Surrogate-model predictions

* film of Mo3Si (110) on TaS3 (10-2): surrogate r²SCAN+rVV10 ideal work of separation 2.7 J/m²
* film of TlCl (110) on MgH2 (100): surrogate r²SCAN+rVV10 ideal work of separation 0.3 J/m²